# ML estimates for known or invented materials

ML-HSE06 with spin–orbit coupling predicts that an In0.3125Ga0.6875As0.75Sb0.25/In0.5Al0.3125Ga0.1875As heterostructure on a (110) InP substrate (remark: this method failed a lab check) has a hole barrier from In0.3125Ga0.6875As0.75Sb0.25 into In0.5Al0.3125Ga0.1875As of 0.45 eV.